Machine-learning estimates for known or invented materials (not first-principles results)

ML-r2SCAN+rVV10 shifted to the HSE06 gap gives K7RbLi9InPt7Cl48 (space group P21/m, No. 11) an onset of direct absorption at 10 per μm of 3.66 eV.
ML-r2SCAN shifted to the HSE06 gap gives K3NdTe2O9 (space group P63/mmc, No. 194) an onset of direct absorption at 10 per μm of 5.78 eV.
ML-r2SCAN+rVV10 shifted to the HSE06 gap gives C14H18N2O6 (space group P-1, No. 2) an onset of direct absorption at 10 per μm of 4.05 eV.
ML-r2SCAN+rVV10 shifted to the HSE06 gap predicts that C7H6ZnBrN4 (space group P-1, No. 2) has an onset of direct absorption at 10 per μm of 4.37 eV.